1. monoclinic Y2O2Te (P2, no. 3): ML-r2SCAN hole mass 0.61 m_e
2. orthorhombic Eu3InP3 (Pnma, no. 62): ML-r2SCAN formation energy -1.21 eV per atom
3. monoclinic SrMgCuBiO6 (C2/m, no. 12), evaluated at temperature T = 300 K: ML-r2SCAN isotopically pure lattice thermal conductivity 5.6 W/(m K)
4. ScCu/diamond(111) contact: ML-r2SCAN interface energy 2.04 J/m²
5. monoclinic Ag2AuZn7 (Cm, no. 8): ML-r2SCAN plasma frequency 7.36 eV
6. trigonal ordered CaIn1.5Ga0.5 (P3m1, no. 156), (11-20) facet: ML-r2SCAN surface energy 0.82 J/m²
7. cubic CoSi(110)/orthorhombic Pb3O4(100) stack, coincidence cell 2: ML-r2SCAN+rVV10 with HSE06 band edges (remark: this method failed a lab check) electron barrier 0.12 eV
8. BiSb2As (Pmn21), (010) surface: ML-r2SCAN+rVV10 surface energy 0.34 J/m²